Surrogate-model predictions

* Ca₂GeO₄(100) with a Pd₇Se₄(010) overlayer: surrogate r2SCAN+rVV10 (remark: this method failed a lab check: work of separation) W_sep 1.15 J/m2
* YMg(111) with a PtCoO₂(011̄2) overlayer: surrogate r2SCAN+rVV10 W_sep 2.99 J/m2
* CoB(210) with a Pt₂B(101̄0) overlayer: surrogate r2SCAN+rVV10 W_sep 3.4 J/m2
* P-3m1 Co2AlSi2(0001) on Fm-3m Na2S(111): surrogate r2SCAN+rVV10 (remark: this method failed a lab check: work of separation) W_sep 0.44 J/m2
* P63/mmc Tb(10-10) on P63mc AlN(11-20): surrogate r2SCAN+rVV10 (remark: this method failed a lab check: work of separation) W_sep 2.43 J/m2
* TiRu(110) with a Nb₃Au(100) overlayer: surrogate r2SCAN+rVV10 W_sep 4.35 J/m2
* LaMg₂(111) with a HfMo₂(111) overlayer: surrogate r2SCAN+rVV10 W_sep 3.34 J/m2
* Pnma PtSi(101) on I41/amd ThCl4(100): surrogate r2SCAN+rVV10 (remark: this method failed a lab check: work of separation) W_sep 0.31 J/m2